# Properties predicted by machine learning for materials that may not exist

[ML-DFT (r2SCAN)] As1 In1 O3 (C2/c): cohesive energy = 4.28 eV/atom
[ML-DFT (r2SCAN)] Cu1 F3 I3 Zn2 (Cm): cohesive energy = 2.80 eV/atom